Estimated by a model fitted to DFT

crystal & space group & case & method & migration barrier [eV] \\
\hline
zircon-type ZrSiO$_4$ & - & Pd$_{i}$ diffusion, charge state +1 & ML-HSE & 0.43 \\
θ-Al$_2$O$_3$ & - & Ta$_{i}$ diffusion, charge state +5 & ML-r²SCAN & 2.32 \\
4H-SiC & - & diffusion of silicon-site nitrogen via silicon vacancies, charge state +3 & ML-predicted HSE & 6.69 \\
TiO2 & I41/amd & F migration by the vacancy mechanism, anatase, on O's site, paired with a vacancy of O, charge +3 & ML-predicted r²SCAN & 1.25 \\
wurtzite ZnO & - & Sc$_{i}$ diffusion, charge state +3 & ML-predicted r²SCAN & 1.08 \\
cuprite Cu$_2$O & - & P$_{i}$ diffusion, charge state +3 & surrogate r²SCAN & 1.04 \\
Y3Al5O12 & Ia-3d & C migration by the interstitial mechanism, garnet, charge +2 & surrogate r²SCAN & 1.27 \\
zinc-blende CdTe & - & diffusion of cadmium-site hafnium via cadmium vacancies, charge state -2 & ML-estimated r²SCAN & 1.42 \\
β-Ga$_2$O$_3$ & - & diffusion of gallium-site rhenium via gallium vacancies, charge state +1 & ML-r²SCAN & 2.93 \\
HfZrO4 & Pc & Ta migration by the interstitial mechanism, ordered ferroelectric, charge +5 & ML-estimated HSE & 2.38 \\
orthorhombic YF$_3$ & - & Sb$_{i}$ diffusion, charge state +3 & surrogate r²SCAN & 1.64 \\
monoclinic ZrO$_2$ & - & Ge$_{i}$ diffusion, charge state +2 & ML-estimated HSE & 2.89 \\
α-quartz GeO$_2$ & - & Mo$_{i}$ diffusion, charge state +3 & ML-predicted HSE & 0.98 \\
ZnTe & F-43m & H migration by the interstitial mechanism, zinc-blende, charge -1 & ML-estimated HSE & 0.85 \\
bixbyite Y$_2$O$_3$ & - & interstitial vanadium diffusion, charge state +5 & ML-predicted r²SCAN & 1.88 \\
LiTaO3 & R3c & Te migration by the vacancy mechanism, rhombohedral, on O's site, paired with a vacancy of O, charge 0 & ML-estimated HSE & 4.12 \\
zinc-blende InP & - & C$_{i}$ diffusion, charge state +4 & ML-predicted r²SCAN & 1.72 \\
diamond-cubic Si & - & diffusion of silicon-site hydrogen via silicon vacancies, charge state +1 & ML-r²SCAN & 1.62 \\
rhombohedral LaAlO$_3$ & - & B$_{i}$ diffusion, charge state -1 & ML-HSE & 1.96 \\
rutile SnO$_2$ & - & diffusion of tin-site manganese via tin vacancies, charge state -3 & surrogate HSE & 3.02 \\
C54 TiSi$_2$ & - & diffusion of titanium-site magnesium via titanium vacancies & ML-estimated r²SCAN & 3.8 \\
zinc-blende AlAs & - & diffusion of arsenic-site selenium via arsenic vacancies, charge state +2 & estimated r²SCAN & 2.56 \\
fluorite-type CaF$_2$ & - & In$_{i}$ diffusion, charge state +3 & ML-estimated HSE & 2.23 \\
α-quartz SiO$_2$ & - & B$_{i}$ diffusion, charge state +1 & ML-r²SCAN & 1.47 \\